Formula	Space group	Case	Theory	Remark	Result
CaHfO3/CaSnO3 heterojunction on a (001) KNbO3 substrate	-	-	an ML model of a dielectric-dependent hybrid + SOC	this method failed a lab check	hole barrier from the first layer into the second 0.37 eV
P63/mmc Ru(10-10) on Pnnm InS(101)	-	-	ML-r2SCAN+rVV10 with HSE06 band edges	this method failed a lab check	electron barrier 0.49 eV
Ag3PSe4	Pmn2_1	C_Se center	ML-HSE06	further charges may be stable	transition level above valence band (0/-1) 0.62 eV
SbAg2SnS4	R-3m	-	ML-r2SCAN	-	shear modulus 21.0 GPa
a-Ge–Se–S (17 at.% Ge, 11 at.% Se and 72 at.% S)	-	-	ML-r2SCAN+rVV10	a learned potential made the glass	Young's modulus 11.0 GPa
Te impurity in Al at T = 700 K	-	-	ML-r2SCAN	-	free energy of segregation to grain boundaries -1.08 eV
NaSr4Li2CuN4	P-1	-	ML-r2SCAN	-	electron effective mass 0.43 m_e
BTe	R-3m	-	ML-r2SCAN and r2SCAN+rVV10	-	electronic permittivity 8.6
orthorhombic CaAg(111) deposited on cubic BaZrO3(110), coincidence cell 2	-	-	ML-r2SCAN+rVV10 with HSE06 band edges	this method failed a lab check	electron barrier 0.28 eV
Mg3NiO(AsO4)2	P2_1/c	Mg–Ni antisite pair, charge: 0	ML-r2SCAN+U	-	energy to exchange two nearby atoms 0.26 eV
Ca6HfO8	Fm-3m	Nb_Hf center	ML-HSE06	further charges may be stable	transition level above valence band (+1/0) 4.35 eV
Mg2InIrTeO8	C2	-	ML-r2SCAN	-	formation energy -1.73 eV/atom